# Values estimated by a neural network for possibly hypothetical materials (not first-principles results)

At the ML-r2SCAN meta-GGA level, the neutral vacancy in face-centered cubic gold (Au-rich) shows an E_form of 0.48 eV.

According to ML-r2SCAN meta-GGA, InNiRu2O8 (Pc, monoclinic) (remark: without LO-TO splitting) has a maximum zone-center phonon frequency (no LO-TO splitting) of 750 cm-1.